Machine-learning estimates, not calculations

4H-silicon carbide, copper in an interstitial position neighboring an indium-on-carbon substitution | ML-estimated HSE06 | binding energy (positive if they attract) (In_C(-1) + Cu_i(+1) → In_C–Cu_i(0)): 1.01 eV
m-hafnium oxide, oxygen self-interstitial neighboring an iodine-on-oxygen substitution | estimated HSE06 | binding energy (positive if they attract) (I_O(+1) + O_i(-2) → I_O–O_i(-1)): 1.27 eV
theta-Al2O3 (C2/m), Sn on Al's site next to interstitial Ni | ML-predicted HSE06 | binding energy (positive if they attract) (between neutral defects): 0.76 eV